Machine-learning estimates, not calculations

Compound & Space group & Case & Method & Remark & Result \\
\hline
alpha-Ge & - & gold atom occupying a germanium site next to selenium replacing a germanium atom & estimated HSE06 & - & equilibrium binding energy at the conduction band's bottom 1.82 eV \\
ZnO & P63mc & Se atom at an interstitial site in the -2 charge state, wurtzite & surrogate r2SCAN & - & rate-limiting migration barrier 1.1 eV \\
Y2O3 & Ia-3 & Cu migration by the interstitial mechanism, bixbyite, charge +2 & ML-r2SCAN & - & energy barrier for diffusion (excluding formation) 0.83 eV \\
MoS2 & - & 0 state of O(i), bulk 2H & estimated HSE06 & - & kinetic barrier to long-range diffusion 1.5 eV \\
rutile TiO2 & P42/mnm & complex of the Se-on-O substitution and substitutional Ga on the Ti site at nearest-neighbour separation & ML-predicted HSE06 & - & binding energy (positive if they attract) (Ga_Ti(-1) + Se_O(+2) → Ga_Ti–Se_O(+1)) 0.49 eV \\
zinc-blende SiGe & F-43m & single As atom replacing Si paired with an extra C atom between lattice sites at nearest-neighbour distance, an ordered alloy & surrogate HSE06 & shallow levels aren't counted & transition level above valence band (+1/0) 0.51 eV \\
c-Si & - & one Mg atom in place of a host Si atom and one Au atom in place of a host Si atom on neighbouring sites & ML-predicted HSE06 & shallow levels aren't counted & transition level above valence band (0/-1) 0.49 eV \\
monoclinic HfO2 & - & 1NN complex of one Na atom in an interstitial position with Sr at a site normally held by Hf & estimated HSE06 & - & binding energy of the complex formed via Sr_Hf(-2) + Na_i(+1) → Sr_Hf–Na_i(-1) 0.66 eV \\
ZnSe & F-43m & Fe migration by the vacancy mechanism, zinc-blende, on Zn's site, paired with a vacancy of Zn, charge 0 & ML-r2SCAN & - & migration energy 1.49 eV \\
zinc-blende GaAs & - & Ga_As-Sr_Ga pair & ML-estimated HSE06 & shallow levels aren't counted & +1/0 level, VBM-referenced 0.27 eV \\
4H-SiC & P63mc & complex of a single As atom replacing Si and Cu at an interstitial site at nearest-neighbour separation & surrogate HSE06 & shallow levels aren't counted & +1/0 level relative to the VBM 2.12 eV \\
BAs & F-43m & Ni interstitial, q = +2, zinc-blende & estimated r2SCAN & - & kinetic barrier to long-range diffusion 1.87 eV \\
α-quartz GeO2 & - & Y on Ge's site next to Zn on Ge's site & surrogate HSE06 & - & binding energy (positive if they attract) (between neutral defects) 1.75 eV \\
hexagonal GaN & - & nearest-neighbour configuration of the La_Ga substitutional defect and the C_i defect & surrogate HSE06 & - & binding energy of the complex formed via La_Ga(0) + C_i(+1) → La_Ga–C_i(+1) 0.4 eV \\
wurtzite BeO & - & mobile interstitial P, q = -1 & surrogate HSE06 & - & rate-limiting migration barrier 1.48 eV \\
α-quartz SiO2 & - & first-neighbour pair formed by Li occupying one Si site and Be substituting for Si & ML-predicted HSE06 & shallow levels aren't counted & charge transition level (-1/-2) below the conduction band minimum 4.25 eV \\
zinc-blende ZnTe & - & interstitially diffusing Pt [+1] & ML-r2SCAN & - & energy barrier for diffusion (excluding formation) 0.44 eV \\
Cu2O & Pn-3m & N_O substitution next to Te at an O site & ML-HSE06 & - & binding energy (positive if they attract) (N_O(0) + Te_O(+2) → N_O–Te_O(+2)) 1.24 eV \\
AlN & P63mc & interstitial Ti atoms [+4], wurtzite & ML-r2SCAN & - & migration barrier 2.13 eV \\
monoclinic ZrO2 & - & single F interstitial as a nearest neighbour of one O atom in an interstitial position & surrogate HSE06 & - & binding energy (attraction positive) for F_i(-1) + O_i(0) → F_i–O_i(-1) 0.32 eV \\
zircon, ZrSiO4 & - & Cd_Zr-V_Si complex & ML-HSE06 & - & binding energy with pair and constituents neutral 1.3 eV \\
h-BN & P63/mmc & nearest-neighbor pair of an extra, interstitial lithium atom and aluminum replacing a boron atom & estimated HSE06 & - & binding energy for E_F pinned at mid-gap 0.54 eV \\
β-Ga2O3 & - & Al on the Ga sublattice in the first coordination shell of the Fe_Ga substitutional defect & surrogate HSE06 & shallow levels aren't counted & transition level below conduction band (0/-1) 0.4 eV \\
sinoite (disilicon dinitride oxide) & - & pair made of the vanadium interstitial and a sulfur atom occupying a nitrogen lattice site & ML-estimated HSE & - & pair binding energy (positive = bound) for neutral defects 1.62 eV \\
zinc-blende GaP & - & I substituting for P immediately neighbouring a single In atom replacing Ga & ML-predicted HSE06 & shallow levels aren't counted & transition level for +2/0 relative to the VBM 1.85 eV \\
romarchite (SnO) & - & K occupying one Sn site and one Cl atom in an interstitial position on neighbouring sites & ML-predicted HSE06 & - & binding energy evaluated at mid-gap 0.66 eV \\
HfZrO4 & Pc & In_Zr-Cu_i complex, an ordered alloy & ML-estimated HSE06 & - & binding energy, neutral complex from neutral partners 4.68 eV \\
hafnon (HfSiO4) & - & complex of carbon on the oxygen site and a strontium atom occupying a silicon site & surrogate HSE06 & - & complex binding energy for total charge +4 6.22 eV \\
bixbyite Sc2O3 & - & one N atom in place of a host O atom adjacent to substitutional Ga on the Sc site & ML-estimated HSE06 & shallow levels aren't counted & position of the +1/0 level above the VBM 2.17 eV \\
rock-salt MgO & - & complex of germanium substituting for magnesium and substitutional hafnium on the magnesium sublattice & estimated HSE06 & - & equilibrium binding energy at the conduction band's bottom 1.51 eV \\
bulk 2H-WS2 & - & interstitially diffusing Pd carrying total charge 0 & ML-r2SCAN & - & kinetic barrier to long-range diffusion 1.15 eV \\
zinc-blende ZnS & F-43m & tungsten replacing a zinc atom beside a tantalum atom occupying a zinc site & estimated HSE06 & shallow levels aren't counted & transition level above valence band (+2/+1) 1.56 eV \\